Wherever a method is named below, the value is a machine-learned estimate of what it would give, not a calculation or measurement. Some random noise has been added.

The ML-HSE06 result for the pair binding energy (energy of the isolated neutral defects minus that of the neutral pair) of a pair of adjacent defects in monolayer WS2 comprising Sb substituting for W and an added F atom on top of the layer is 0.8 eV.
As for one Cu atom in an interstitial position sitting between the Re (hcp) film and the Si(110) surface (remark: an idealized interface), the interfacial dopant segregation energy with ML-r2SCAN comes out at about -1.6 eV.
As for the Ag(111)/SrO(001) (rock salt structure) junction incorporating O at 0.56 monolayer coverage (remark: this method failed a lab check: a work of adhesion's change between two substrates), the work of separation (relaxed, with the impurity staying on whichever surface gives the lower energy) with ML-r2SCAN+rVV10 comes out at 1.34 J/m2.
If ML-HSE06 is used for the Ag_i defect with interstitial Na as its nearest neighbour in germanium (remark: all defects neutral), the resulting pairwise binding energy is 0.7 eV.
We report the ML-HSE06 association energy (energy released on pairing, with all species neutral) for substitutional Mo on the Si site and substitutional Ag on the Si site on neighbouring sites in 3C-SiC as about 0.9 eV.
In this work, the film-substrate work of separation (including relaxation, with the impurity remaining on the surface where it is more stable) for an overlayer of Cr(110) on TaN-ended TaN(11-21) (ε-TaN structure) with 14.3 atoms/nm² of P at the buried interface (remark: not checked against measurements) at the ML-r2SCAN level is about 2.15 J/m².
For one Se atom in place of a host Si atom at the boundary between SiGe(110) and a film of TaSi2 (remark: an idealized interface), we find the ML-r2SCAN interface segregation energy (referenced to the dopant inside the semiconductor, negative if the best interface site attracts it) to be about -1.9 eV.
Checked the ML-HSE06 binding energy (neutral pair relative to its separate neutral parts, positive if bound) for the C_O substitutional defect as a nearest neighbour of the C_Al substitutional defect in θ-Al2O3 and got 5.0 eV.
Applied to an interface holding O at a coverage of 0.71 ML between Al(111) and Si3N4(10-10) (β-silicon nitride structure) (remark: not checked against measurements), ML-r2SCAN gives the work of adhesion (energy per area to part the interface into relaxed surfaces, leaving the impurity where the energy is lower) as about 3.3 J/m².
With ML-HSE06, the pair dissociation energy (energy needed to split the neutral pair into isolated neutral defects) for a defect pair in SiGe with Sb occupying one Si site next to Pd at a site normally held by Si is 1.6 eV.
Within the ML-HSE06 approximation, the binding energy (drop in energy from two distant neutral defects to one neutral pair) for O occupying one Si site adjacent to La substituting for Si in Si (Fd-3m) takes the value 3.6 eV.
